compound & method & remark & valence band step from AlAs$_{0.0625}$Sb$_{0.9375}$ to In$_{0.375}$Al$_{0.625}$Sb [eV] \\
\hline
Al$_{0.625}$In$_{0.375}$Sb/AlSb$_{0.9375}$As$_{0.0625}$ heterostructure grown on GaSb(001) & ML-HSE06 with spin–orbit coupling & this method failed a lab check & 0.3 \\